Please note that all values here are machine-learned estimates of the indicated method's results, not actual calculations or measurements. Some random noise has been added.

Estimated interface segregation energy (lowest-energy interface site minus semiconductor bulk site) for a single Be atom replacing Si at the amorphous Zn0.7Zr0.3O1.3/Si(001) interface (remark: an idealized interface; a learned potential made the glass) (ML-estimated r2SCAN): about -1.02 eV.
ML-estimated r2SCAN predicts the bulk-to-interface transfer energy (dopant energy at the best interface site minus that in the semiconductor) for a single P atom replacing Ge at the plane of contact between TiSi2 and Ge(110) (remark: an idealized interface) to be -1.4 eV.
The ML-estimated r2SCAN dopant segregation energy (positive if the dopant prefers the semiconductor interior to every interface site) for the O_i defect at the plane of contact between amorphous Zr0.9Y0.1O1.95 and Si(001) (remark: an idealized interface; a learned potential made the glass) is about -2.0 eV.
This section concerns an interface between Ga (α-gallium) and Ge(001) containing Co at an interstitial site (remark: an idealized interface), whose best-site segregation energy in ML-estimated r2SCAN is -1.7 eV.
ML-estimated r2SCAN predicts the interface segregation energy (referenced to the dopant inside the semiconductor, negative if the best interface site attracts it) for substitutional Be on the Ge site at the junction of Ti2Pd and Ge(111) (remark: an idealized interface) to be -0.7 eV.
Based on ML-estimated r2SCAN, the interface segregation energy (referenced to the dopant inside the semiconductor, negative if the best interface site attracts it) for Fe at an interstitial site where Zr5Ge3 (Mn5Si3 type) meets Si(001) (remark: an idealized interface) is estimated at -2.55 eV.
The ML-estimated r2SCAN segregation energy (dopant energy at the best interface site minus that inside the semiconductor) for an interface between Nb and Ge(111) containing a single Mg atom replacing Ge (remark: an idealized interface) is -2.2 eV.
For the solute segregation energy (energy with the dopant at its preferred interface site less that with it in the semiconductor) of C at a site normally held by Si in the interfacial region of Y/SiGe(001) (remark: an idealized interface), ML-estimated r2SCAN yields -0.3 eV.
Within the ML-estimated r2SCAN approximation, the solute segregation energy (energy with the dopant at its preferred interface site less that with it in the semiconductor) for an interstitial C atom in the interfacial region of TaGe2/Si(110) (remark: an idealized interface) takes the value about -2.7 eV.
For the solute segregation energy (energy with the dopant at its preferred interface site less that with it in the semiconductor) for an interstitial O atom in the interfacial region of LaSi/Ge(001) (remark: an idealized interface), the ML-estimated r2SCAN value is -3.28 eV.
For a system consisting of the F_i defect at the interface of Si(111) with an overlayer of IrGe (MnP type) (remark: an idealized interface), the ML-estimated r2SCAN dopant segregation energy (best interface site relative to the semiconductor interior, negative if the interface is preferred) is -1.26 eV.
Result for one Mo atom in an interstitial position where Mo3Ga meets Si(110) (remark: an idealized interface), ML-estimated r2SCAN level, interface segregation energy (referenced to the dopant inside the semiconductor, negative if the best interface site attracts it): -2.77 eV.
